Task: estimate the ML-r²SCAN+rVV10 shifted to the HSE06 gap result for monoclinic S10H16Cl2N2 (P21/c).
Answer: birefringence at a wavelength of 589 nm 0.244

Task: estimate the ML-r²SCAN+rVV10 shifted to the HSE06 gap result for monoclinic Bi3YSe6 (P21/m).
Answer: birefringence at a wavelength of 589 nm 0.34

Q: What does ML-r²SCAN shifted to the HSE06 gap give for Hf3Mg5TeH6Se7 (Pmmn)?
A: The birefringence at a wavelength of 589 nm is 0.216.

Q: What does ML-r²SCAN+rVV10 shifted to the HSE06 gap give for NaLiHgS2 (I-4m2)?
A: The birefringence at a wavelength of 589 nm is 0.091.

Q: What does ML-r²SCAN+rVV10 shifted to the HSE06 gap give for monoclinic Ca5PbO6 (C2/m)?
A: The birefringence at a wavelength of 589 nm is 0.0065.

Task: estimate the ML-r²SCAN+rVV10 shifted to the HSE06 gap result for triclinic KCu3As2S20 (P-1).
Answer: birefringence at a wavelength of 589 nm 0.33

Task: estimate the ML-r²SCAN shifted to the HSE06 gap result for monoclinic ZrPaZnAgO6 (P21/m).
Answer: birefringence at a wavelength of 589 nm 0.070

Task: estimate the ML-r²SCAN shifted to the HSE06 gap result for tetragonal Cs3LiPtO4 (I4/m).
Answer: birefringence at a wavelength of 589 nm 0.80

Task: estimate the ML-r²SCAN+U shifted to the HSE06 gap result for orthorhombic Sr2CrVO6 (Amm2).
Answer: birefringence at a wavelength of 589 nm 0.158

Task: estimate the ML-r²SCAN shifted to the HSE06 gap result for monoclinic Ca2NdNbO6 (Pc).
Answer: birefringence at a wavelength of 589 nm 0.044

Q: What does ML-r²SCAN+rVV10 shifted to the HSE06 gap give for triclinic C8Li10KNO6S (P-1)?
A: The birefringence at a wavelength of 589 nm is 0.29.

Q: What does ML-r²SCAN+U shifted to the HSE06 gap give for orthorhombic LiNb2O5 (Pnma)?
A: The birefringence at a wavelength of 589 nm is 0.97.